Estimates for ideal, clean interfaces

With surrogate r2SCAN+rVV10, we obtain for orthorhombic SrSnO<sub>3</sub>(001) covered by cubic ScPt<sub>3</sub>(110) (remark: this method failed a lab check: work of separation) an ideal work of separation of 2.31 J m⁻².
With surrogate r2SCAN+rVV10, we obtain for rhombohedral CaMgC<sub>2</sub>O<sub>6</sub>(10-14) covered by tetragonal PtS(112) an ideal work of separation of 1.1 J m⁻².
With surrogate r2SCAN+rVV10, we obtain for I4/mmm NbGa3(101) on R-3 CaPdF6(11-20) (remark: this method failed a lab check: work of separation) an ideal work of separation of 3.06 J m⁻².
With surrogate r2SCAN+rVV10, we obtain for hexagonal CrSi<sub>2</sub>(10-10) covered by cubic Pt(110) (remark: this method failed a lab check: work of separation) an ideal work of separation of 5.14 J m⁻².
Calculations on tetragonal CuInS<sub>2</sub>(110) covered by cubic HoRh(110) with surrogate r2SCAN+rVV10 (remark: this method failed a lab check: work of separation) yield an ideal work of separation of 2.04 J m⁻².
With surrogate r2SCAN+rVV10, we obtain for monoclinic TaS<sub>3</sub>(10-1) covered by tetragonal HfH<sub>2</sub>(101) an ideal work of separation of 1.35 J m⁻².
With surrogate r2SCAN+rVV10, we obtain for tetragonal HfH<sub>2</sub>(112) covered by tetragonal Mn<sub>3</sub>Ga(001) an ideal work of separation of 2.79 J m⁻².
With surrogate r2SCAN+rVV10, we obtain for rhombohedral Th<sub>3</sub>N<sub>4</sub>(0001) covered by cubic Al(111) (remark: this method failed a lab check: work of separation) an ideal work of separation of 1.38 J m⁻².